Source of all values: a machine-learned model estimating the named method's output, not calculations or measurements. Some random noise has been added.

When an extra Zn atom between lattice sites next to one S atom in place of a host C atom in 4H-SiC is treated with surrogate HSE06, the binding energy (separated minus paired, all defects neutral) is about 0.6 eV.
For reference, the surrogate HSE06 pairing energy (isolated neutral defects minus neutral pair, positive if bound) for Cl substituting for S next to substitutional Ru on the Zn site in zinc-blende ZnS is 1.0 eV.
The predicted defect-pair binding energy for one Li atom in place of a host Al atom immediately neighbouring the Fe interstitial in Al2O3 (C2/m) (remark: all defects neutral), using surrogate HSE06, is about 7.6 eV.
According to surrogate HSE06, the neutral-pair binding energy for Sb substituting for Ge paired with interstitial Pd at nearest-neighbour distance in rutile GeO2 equals 0.4 eV.
For a defect pair in Al2O3 (C2/m) with the V_Al defect next to a single Cu interstitial, the pair binding energy (neutral charge states, negative if unbound) at the surrogate HSE06 level of theory is about 9.4 eV.
Going by surrogate HSE06, the pair dissociation energy (energy needed to split the neutral pair into isolated neutral defects) for a vacancy on the Sc sublattice as a nearest neighbour of substitutional As on the O site in bixbyite Sc2O3 should be 4.9 eV.
The pairwise binding energy obtained with surrogate HSE06 for interstitial Na adjacent to an extra Cl atom between lattice sites in hafnon, HfSiO4 (remark: all defects neutral) is 5.3 eV.
With exchange and correlation described by surrogate HSE06, the binding energy (separated minus paired, all defects neutral) for a pair of adjacent defects in wurtzite AlN comprising substitutional Mn on the Al site and a single Se atom replacing N is 1.6 eV.
